Neural-network predictions for materials that may not exist (not simulated directly).

When non-crystalline Hf–Zr–Al–O–N (13.5 at.% Hf, 13.5 at.% Zr, 8.5 at.% Al, 59.2 at.% O and 5.2 at.% N) is calculated with ML-r²SCAN+rVV10 (remark: a learned potential made the glass), the mass density (ρ) is 6.76 g cm⁻³.
When non-crystalline In₂₂Ga₁₁.₈Zn₅.₃Ge₁.₆O₅₉.₃ is calculated with ML-r²SCAN+rVV10 (remark: a learned potential made the glass), the mass density (ρ) is 6.22 g cm⁻³.
We ran ML-r²SCAN+rVV10 on non-crystalline BiTaSbTe (atomic ratio Bi:Ta:Sb:Te = 15:14:27:44) (remark: a learned potential made the glass) and found that its mass density (ρ) is 6.91 g cm⁻³.
When non-crystalline SiAsTe (atomic ratio Si:As:Te = 27:46:27) is calculated with ML-r²SCAN+rVV10 (remark: a learned potential made the glass), the mass density (ρ) is 4.42 g cm⁻³.